These calculated values have been blurred a little, so none is exact

[approximate HSE06] α-Al2O3, zinc atom occupying an aluminum site beside a Zn_Al substitution: stabilization energy of the pair in Zn_Al(0) + Zn_Al(+1) → Zn_Al–Zn_Al(+1) = 0.12 eV